Machine-learning estimates, not calculations

[surrogate HSE06] alpha-quartz SiO₂ (space group P3₂21, no. 154), (As_O + Oᵢ) complex: Eb (As_O⁺² + Oᵢ⁺¹ -> (As_O–Oᵢ)⁺³, positive means attraction) = 4.3 eV
[surrogate HSE06] 4H-SiC, (In_C + Nᵢ) complex: Eb (In_C⁻¹ + Nᵢ⁰ -> (In_C–Nᵢ)⁻¹, positive means attraction) = 0.23 eV
[surrogate HSE06] 2H-MoS2 (space group P63/mmc), P on Mo's site next to interstitial N: Eb (P_Mo⁻¹ + Nᵢ⁰ -> (P_Mo–Nᵢ)⁻¹, positive means attraction) = 0.73 eV
[surrogate HSE06] zircon (ZrSiO₄), (N_O + Clᵢ) complex: Eb (N_O⁺¹ + Clᵢ⁺¹ -> (N_O–Clᵢ)⁺², positive means attraction) = 1.12 eV
[ML-HSE06] wurtzite GaN (space group P63mc), Hf on Ga's site next to interstitial Cu: Eb (neutral defects, positive means attraction) = 1.18 eV
[ML-predicted HSE06] α-Al₂O₃ (space group R3̄c, no. 167), (Te_O + Cuᵢ) complex: Eb (Fermi energy at mid-gap, positive means attraction) = 0.64 eV
[ML-estimated HSE06] diamond (C), (Mg_C + Niᵢ) complex: Eb (Mg_C⁺¹ + Niᵢ⁺¹ -> (Mg_C–Niᵢ)⁺², positive means attraction) = 2.5 eV
[ML-HSE06] monoclinic HfO₂, (Vac_Hf + Cuᵢ) complex: Eb (Vac_Hf⁰ + Cuᵢ⁺² -> (Vac_Hf–Cuᵢ)⁺², positive means attraction) = 1.86 eV
[ML-predicted HSE06] zinc-blende GaSb (space group F4̄3m, no. 216), (Ca_Ga + Te_Sb) complex: Eb (Ca_Ga⁻¹ + Te_Sb⁺¹ -> (Ca_Ga–Te_Sb)⁰, positive means attraction) = 0.55 eV
[surrogate HSE06] cubic GaP, (Zr_Ga + Zr_Ga) complex: Eb (Zr_Ga⁺¹ + Zr_Ga⁺¹ -> (Zr_Ga–Zr_Ga)⁺², positive means attraction) = -0.21 eV
[ML-predicted HSE06] wurtzite AlN (space group P63mc), Ge on Al's site next to interstitial Ni: Eb (Ge_Al⁺¹ + Niᵢ⁺¹ -> (Ge_Al–Niᵢ)⁺², positive means attraction) = -0.63 eV
[ML-estimated HSE06] bixbyite In₂O₃ (space group Ia3̄, no. 206), (C_O + Na_In) complex: Eb (C_O⁺⁶ + Na_In⁻² -> (C_O–Na_In)⁺⁴, positive means attraction) = 4.84 eV
[estimated HSE06] periclase (MgO), (Ge_Mg + Zr_Mg) complex: Eb (Ge_Mg⁺² + Zr_Mg⁺² -> (Ge_Mg–Zr_Mg)⁺⁴, positive means attraction) = -1.55 eV
[surrogate HSE06] zinc-blende InP (space group F4̄3m, no. 216), (Hf_In + Nb_In) complex: Eb (neutral defects, positive means attraction) = 0.11 eV
[surrogate HSE06] HfSiO₄ (space group I4₁/amd, no. 141), (Fe_Si + Mg_Hf) complex: Eb (Fe_Si⁺¹ + Mg_Hf⁻¹ -> (Fe_Si–Mg_Hf)⁰, positive means attraction) = 1.47 eV
[surrogate HSE06] cubic BAs (space group F4̄3m, no. 216), (As_B + Feᵢ) complex: Eb (As_B⁺¹ + Feᵢ⁰ -> (As_B–Feᵢ)⁺¹, positive means attraction) = 0.4 eV
[ML-predicted HSE06] 2H-WSe₂ (space group P6₃/mmc, no. 194), (Ag_W + Re_W) complex: Eb (Ag_W⁻¹ + Re_W⁺¹ -> (Ag_W–Re_W)⁰, positive means attraction) = 0.61 eV
[surrogate HSE06] diamond cubic Si (space group Fd-3m), Cd on Si's site next to Hf on Si's site: Eb (Cd_Si⁰ + Hf_Si⁰ -> (Cd_Si–Hf_Si)⁰, positive means attraction) = 0.72 eV
[ML-HSE06] cubic Sc₂O₃, (Al_Sc + Be_Sc) complex: Eb (Al_Sc⁰ + Be_Sc⁰ -> (Al_Sc–Be_Sc)⁰, positive means attraction) = 0.36 eV
[estimated HSE06] m-ZrO₂, (B_Zr + Sn_Zr) complex: Eb (Fermi energy at the conduction band edge, positive means attraction) = 0.29 eV
[ML-HSE06] rutile GeO₂, (Coᵢ + Feᵢ) complex: Eb (Fermi energy at the conduction band edge, positive means attraction) = 0.57 eV
[ML-HSE06] diamond-cubic Ge (space group Fd3̄m, no. 227), (Si_Ge + Niᵢ) complex: Eb (Fermi energy at the valence band edge, positive means attraction) = 0.1 eV
[estimated HSE06] wurtzite ZnO (space group P63mc), Hf on Zn's site next to Ta on Zn's site: Eb (neutral defects, positive means attraction) = -0.75 eV
[estimated HSE06] Cu₂O (space group Pn3̄m, no. 224), (Y_Cu + Crᵢ) complex: Eb (Y_Cu⁺¹ + Crᵢ⁺¹ -> (Y_Cu–Crᵢ)⁺², positive means attraction) = 0.07 eV
[surrogate HSE06] zinc-blende Si₀.₅Ge₀.₅, (F_Si + Sn_Si) complex, alloy with ordered site occupancy: Eb (F_Si⁺³ + Sn_Si⁰ -> (F_Si–Sn_Si)⁺³, positive means attraction) = 0.2 eV
[ML-estimated HSE06] cubic Y2O3 (space group Ia-3), C on Y's site next to I on O's site: Eb (C_Y⁻¹ + I_O⁺¹ -> (C_Y–I_O)⁰, positive means attraction) = 2.51 eV
[surrogate HSE06] ZB GaAs, (As_Ga + Cl_As) complex: Eb (As_Ga⁰ + Cl_As⁰ -> (As_Ga–Cl_As)⁰, positive means attraction) = 1.48 eV
[ML-HSE06] cubic ZnSe, (Mg_Zn + Re_Zn) complex: Eb (neutral defects, positive means attraction) = 0.12 eV
[surrogate HSE06] ceria (CeO2) (space group Fm-3m), F on O's site next to W on Ce's site: Eb (neutral defects, positive means attraction) = 0.48 eV
[ML-HSE06] beta-Si₃N₄, (Sr_Si + Zr_Si) complex: Eb (Sr_Si⁺¹ + Zr_Si⁰ -> (Sr_Si–Zr_Si)⁺¹, positive means attraction) = 0.49 eV
[ML-predicted HSE06] rutile (TiO₂), (In_Ti + S_O) complex: Eb (In_Ti⁻¹ + S_O⁰ -> (In_Ti–S_O)⁻¹, positive means attraction) = 0.11 eV
[surrogate HSE06] A-La₂O₃, (Mg_La + Ta_La) complex: Eb (Fermi energy at mid-gap, positive means attraction) = 0.56 eV